Machine-learning estimates for possibly hypothetical materials:

ML-DFT (r2SCAN) run on MgPd2Al (Fm-3m), (110) surface finished: E_vac − E_F = 4.39 eV
ML-r2SCAN+rVV10, quasi-harmonic to first order run on La3Au4 (I-43d) finished: average linear CTE at 300 K (r2SCAN) = 13.5 ×10⁻⁶ K⁻¹
ML-r2SCAN+rVV10 run on Cu(111)/NiGe(210) stack (remark: this method failed a lab check) finished: work of separation = 2.58 J/m²
ML-r2SCAN+rVV10 run on Ba4Y2Mn3In6Se19 (P-1) finished: estimated band gap = 1.39 eV
ML-DFT (r2SCAN) run on Cu5Zn5La2Ca8 (P4/mmm, tetragonal) finished: estimated band gap = 0.00 eV
ML-r2SCAN+rVV10 run on amorphous Fe95Zr5 oxide (remark: a learned potential made the glass) finished: dens. = 5.24 g/cm3
ML-GW (G₀W₀@HSE06) run on Cu12Rb3Si2Te4S8 (Imm2, orthorhombic) finished: estimated band gap = 0.91 eV
an ML model of a learned potential run on amorphous aluminum titanium oxynitride (Ti/(Al+Ti) = 0.11, N/(N+O) = 0.23) finished: dens. = 3.10 g/cm3
ML-r2SCAN+rVV10 with HSE06 band edges run on Pnnm RuSb2(010) on Pm-3m KZnF3(100) finished: barrier height for holes going from RuSb2 to KZnF3 = 2.68 eV
an ML model of a learned potential run on amorphous Al42Mg29Ta29 oxide finished: dens. = 4.94 g/cm3
ML-hybrid DFT (HSE06) run on NbAl2Ga3O10 (P-3m1) finished: electronic part of the relative permittivity (ε_el) = 3.51
ML-RPBE run on Bi2SnPt3(0 1 0) surface (Cmcm, orthorhombic) finished: RPBE adsorption energy of N = 2.00 eV